Estimates from a network trained on simulations for materials that may not exist

| crystal | space group | system | functional | remark | result |
|---|---|---|---|---|---|
| AgAu6Ga2 | Fmmm | - | ML-r2SCAN meta-GGA | - | heat of formation -0.07 eV atom⁻¹ |
| AlNi2As2 | P-62m | - | ML-HSE06 hybrid DFT | - | estimated E_gap 0.00 eV |
| SrLa4InRh6 (0001) | R-3m | - | ML-RPBE | - | RPBE adsorption energy of OH -1.19 eV |
| Ti2NbO | Ama2 | - | ML-r2SCAN meta-GGA | - | bulk modulus K 181 GPa |
| Ti3Ta2C5 | R-3m | neutral Ta vacancy, Ta-rich | ML-r2SCAN meta-GGA | - | defect formation enthalpy ΔH_f 6.01 eV |
| Ga2AsP(110) with a VNi3 overlayer | - | - | ML-r2SCAN meta-GGA | - | specific interface energy γ_i 0.81 J/m^2 |
| PtGa2 on AlP(001) | - | - | ML-r2SCAN meta-GGA | - | specific interface energy γ_i 0.94 J/m^2 |
| CaCu2S2 | Pnma | temperature: 300 | ML-r²SCAN+rVV10 | - | isotropic average of the lattice thermal conductivity tensor at 300 K without isotopic disorder (phonon Boltzmann equation, r2SCAN meta-GGA) 1.12 W/mK |
| amorphous SiO2–HfO2 dielectric stack incorporating a layer of Sc–Sn–O with cation fractions of 50% Sc and 50% Sn | - | - | ML-r2SCAN meta-GGA | a learned potential made the glass; this method failed a lab check; the HfO2 is largely crystalline | ΔV_T -0.100 V |
| HfZr3 (21-30) | P63/mmc | - | ML-r2SCAN meta-GGA | - | E_surf 1.93 J/m^2 |
| Ti4RhGa5 | P4/mmm | - | ML-r2SCAN meta-GGA | - | plasma energy ħω_p 3.98 eV |
| Mn2FeGeC | Imma | (011) surface | ML-r2SCAN meta-GGA | - | electron work function 4.40 eV |